Within ML-r2SCAN+rVV10, K4U3S10 (I4mm, No. 107) is found to have a plasma frequency of 0.77 eV. Within ML-r2SCAN meta-GGA, BaGa2SiO6 (P1, No. 1) is found to have a mean electron mass of 0.44 m_e. Pr2Fe2O3S2 (I4/mmm, No. 139) was studied in ML-HSE06 hybrid DFT, where its electronic permittivity equals 5.58. Within ML-r2SCAN meta-GGA, a (001)-oriented Fe7CoB16 surface (P4/mbm, No. 127) is found to have a surface energy of 2.44 J/m2. Within ML-HSE06 + SOC, the Al0.0625Ga0.9375As0.4375Sb0.5625–GaAs0.8125P0.1875 heterointerface (substrate: In0.8125Al0.1875P(001)) (remark: this method failed a lab check) is found to have an electron barrier from the first layer into the second of -0.23 eV. Within ML-r2SCAN+rVV10, amorphous Y15.9Al15.9B10O49.5N8.7 (remark: a learned potential made the glass) is found to have a formation energy of -3.03 eV/atom. Zn2O(CN2) (P3m1, No. 156) was studied in ML-r2SCAN+rVV10 (remark: without LO-TO splitting), where its top optical phonon equals 2189 cm-1. Within ML-r2SCAN+rVV10, CrO(CH4N2)(CH4PO3N2)(CH5PO3N2)2(OH)2 (P1) is found to have a bulk modulus of 26.6 GPa. Within ML-r2SCAN meta-GGA, a (01-12)-oriented Ba2SrIrO6 surface (R-3m, No. 166) is found to have an ionization energy of 3.18 eV. LiAsP2O7 (C2, No. 5) was studied in ML-r2SCAN meta-GGA, where its electronic permittivity by r2SCAN equals 3.05. Cr(110) on a sinoite-type Si2N2O(110) substrate was studied in ML-r2SCAN+rVV10 with HSE06 band edges, where its electron barrier equals 3.76 eV. Within ML-HSE06 hybrid DFT, LiYS2 (R-3m) is found to have an electronic permittivity of 5.08. Na(110) on MgF2(101) (rutile structure) was studied in ML-r2SCAN+rVV10 with HSE06 band edges, where its electron barrier equals 1.58 eV. ML PtSe2/TiN(100) was studied in ML-r2SCAN+rVV10 with HSE06 band edges (remark: this method failed a lab check), where its electron barrier equals 0.49 eV. amorphous Ir62Zr38 oxynitride with 39% N was studied in ML-r2SCAN+rVV10 (remark: a learned potential made the glass), where its Young's modulus equals 129 GPa. Within ML-r2SCAN+rVV10, amorphous C41H17Si42 at 2.100 g/cm³ (remark: a learned potential made the glass) is found to have a formation energy of 0.19 eV/atom. Ba0.5Sr0.5HfO3/Sr0.5Pb0.5Zr0.5Hf0.5O3 on Ba0.5Pb0.5SnO3(001) was studied in an ML model of a dielectric-dependent hybrid + SOC (remark: this method failed a lab check), where its electron barrier from the first layer into the second equals -0.47 eV. the NaSbO3–Na0.5Ag0.5TaO3 heterointerface (substrate: SrTiO3(001)) was studied in an ML model of a dielectric-dependent hybrid + SOC (remark: this method failed a lab check), where its hole barrier from the first layer into the second equals -1.29 eV. Within ML-r2SCAN+rVV10, Ba2AgInTe5 (Cmc2_1, No. 36) is found to have a hole mass of 0.82 m_e. InP with a Zn0.8Al0.2O1.1 overlayer was studied in ML-r2SCAN with hybrid band edges (remark: a learned potential made the glass; this method failed a lab check), where its electron barrier equals 0.60 eV. Within an ML model of a dielectric-dependent hybrid + SOC, β-In0.25Ga1.75O3/β-Al1.5Ga0.5O3 on β-Ga2O3(−201) (remark: this method failed a lab check) is found to have an electron barrier from the first layer into the second of 1.24 eV. Within ML-r2SCAN with HSE06 band edges, Co substituting for Li in Li3PO4 (Pmn2_1, No. 31) (remark: further charges may be stable) is found to have a transition level above valence band (+1/0) of 4.74 eV. a (0001)-oriented Sr2Al2N surface (P-3m1, No. 164) was studied in an ML model of the study of adsorption in HSE06+D4 (starting from r2SCAN's structures), where its adsorption energy of H by HSE06+D4 equals -0.82 eV. Fm-3m CaTe(100) on Pm-3m LaAlO3(100) was studied in ML-r2SCAN+rVV10 with HSE06 band edges, where its valence offset (film less substrate) equals 3.20 eV. Within ML-r2SCAN meta-GGA, a (100)-oriented MgCuC surface (Pnma, No. 62) is found to have a work function of 3.11 eV. In0.875Ga0.125As/AlSb on GaAs(001) was studied in ML-HSE06 + SOC (remark: this method failed a lab check), where its hole barrier from the first layer into the second equals -0.42 eV. Within ML-r2SCAN meta-GGA, Y2Ru2Al (Cmce, No. 64) is found to have a plasma frequency of 3.06 eV. a (001)-oriented K5TbMo4O16 surface (I4_1/a, No. 88) was studied in ML-r2SCAN meta-GGA (remark: 4f levels left out), where its ionization energy equals 6.88 eV. Within ML-HSE06 hybrid DFT, Sr3Cd2Ga5B3O17 (I2_12_12_1, No. 24) is found to have an electronic permittivity of 3.15. Within ML-HSE06 + SOC, the In0.625Al0.375As–Al0.5625Ga0.4375As0.625Sb0.375 heterointerface (substrate: In0.8125Al0.1875As(001)) (remark: this method failed a lab check) is found to have a hole barrier from the first layer into the second of -0.32 eV. The (151) surface of Nb5Cr2Mo2Pt2 (Cmmm) was studied in ML-r2SCAN meta-GGA, where its work function equals 4.30 eV. Within ML-r2SCAN with HSE06's shift, amorphous W97Si3 oxide (remark: a learned potential made the glass; this method failed a lab check) is found to have a predicted Tauc gap of 3.93 eV.